Output of a DFT surrogate for real and hypothetical materials (not simulated directly):

Formula	Space group	Functional	Imaginary relative permittivity (2nk) at 633 nm
Sc5Pd6Zn	P3	ML-r2SCAN	8.2